Estimates only: a machine-learned model predicted what each named method would give, and no value below is a calculation or measurement. Some random noise has been added.

The entry for a film of Pt (001) on Si2N2O (110) (sinoite structure) with 2.0 P atoms per square nanometre at the interface (remark: this method failed its lab check) records the estimated r2SCAN+rVV10 work of separation (relaxed, with the impurity staying on whichever surface gives the lower energy) as 1.9 J m⁻².
Entry for Al-terminated Ti2AlC (0001) (211 MAX structure) coated with TiN (001), with 12.4 atoms of O per square nanometre at the boundary (remark: not checked against measurements): estimated r2SCAN relaxed interfacial work of separation = 0.3 J m⁻².
The relaxed film-substrate work of separation that estimated r2SCAN+rVV10 assigns to SrO (001) (rock salt structure) coated with Au (111), with 2.3 atoms/nm² of F at the boundary (remark: this method failed a lab check: a work of adhesion's change between two substrates) is about 0.8 J m⁻².
For the relaxed film-substrate work of separation of LiTaO3 (10-10) (lithium niobate structure) coated with Cr (110), with S impurities at 9.2e14 cm⁻² at the boundary (remark: not checked against measurements), estimated r2SCAN yields 0.08 J m⁻².
Estimated r2SCAN+rVV10 | N-terminated TaN (0001) (tungsten carbide structure) coated with Cu (001), with an amount of Si equivalent to 0.19 ML at the boundary (remark: this method has passed no lab check, and failed one on pairs that react) | film-substrate work of separation (including relaxation, with the impurity remaining on the surface where it is more stable) | 2.3 J m⁻²
The estimated r2SCAN+rVV10 value of the relaxed separation work for the In (101)-on-Ti-terminated Ti5Si3 (0001) (Mn5Si3 structure) interface carrying S at 0.19 monolayer coverage (remark: this method has passed no lab check, and failed one on pairs that react) is about 1.9 J m⁻².
Evaluating the film-substrate work of separation (including relaxation, with the impurity remaining on the surface where it is more stable) for N-terminated TaN (10-12) (tungsten carbide structure) covered first with 7.3e14 Cl atoms per square centimetre and then with NiAl (110) (remark: this method has passed no lab check, and failed one on pairs that react) with estimated r2SCAN+rVV10 gives 0.71 J m⁻².
Next is the Sn (100)/Si-terminated Ti3SiC2 (0001) (312 MAX structure) interface with N at an areal density of 11.3 nm^-2 (remark: this method has passed no lab check, and failed one on pairs that react), where estimated r2SCAN+rVV10 puts the relaxed separation energy per unit area at 0.33 J m⁻².
Estimated r2SCAN | the Pt (111)-on-GeO2 (110) (rutile structure) interface carrying S at 2.8 atoms per nm² (remark: not checked against measurements) | work of separation | 0.09 J m⁻²
The short answer is that the estimated r2SCAN relaxed separation energy per unit area for the Ni (111)/PtCoO2 (01-12) (delafossite structure) stack with 1.3e15 B atoms per square centimetre between the layers (remark: not checked against measurements) is about 2.5 J m⁻².
The estimated r2SCAN+rVV10 value of the separation energy per unit area (after relaxation, impurity kept on the side that minimizes the energy) for Tl (0001) on Si2N2O (110) (sinoite structure) with Cl impurities at 1.3e15 cm⁻² trapped beneath the film (remark: this method failed its lab check) is 0.4 J m⁻².
[estimated r2SCAN] The work of separation for an interface holding 4.2e14 atoms/cm² of Cl between Nb (110) and YB-terminated YB2 (11-21) (aluminium diboride structure) (remark: not checked against measurements) is 1.6 J m⁻².
Applied to a layer of Os (0001) on a substrate of Ta2C (01-12) (anti-CdI2 structure) with 1.1e15 Cl atoms per square centimetre sandwiched between them (remark: not checked against measurements), estimated r2SCAN gives the relaxed separation work as 0.5 J m⁻².
For a layer of TiN (001) on a substrate of TiO2 (100) (rutile structure) with 4.9 Si atoms per square nanometre sandwiched between them (remark: this method failed a lab check: a work of adhesion's change between two substrates), the estimated r2SCAN+rVV10 relaxed work of adhesion is 0.6 J m⁻².
What does estimated r2SCAN give for the film-substrate work of separation (including relaxation, with the impurity remaining on the surface where it is more stable) of Ir (001) on Ni2Si (210) (Co2Si structure) with 8.1e14 H atoms per square centimetre where the two meet (remark: not checked against measurements)? 2.7 J m⁻².
Q: What is the estimated r2SCAN interfacial work of separation (both surfaces relaxed, impurity retained by the one that binds it more strongly) for an overlayer of Ag (111) on PtCoO2 (01-12) (delafossite structure) with 9.3e14 B atoms per square centimetre at the buried interface (remark: not checked against measurements)? A: 1.5 J m⁻².
Using estimated r2SCAN, we find that the relaxed separation work for In (101)/Nb-terminated NbB2 (0001) (aluminium diboride structure) with C at 1/2 monolayer coverage between film and substrate (remark: not checked against measurements) is about 2.04 J m⁻².
Checked the estimated r2SCAN relaxed separation work for Au (111) deposited over 6.3e14 atoms/cm² of C on ReO3 (110) (rhenium trioxide structure) (remark: not checked against measurements) and got about 0.0 J m⁻².
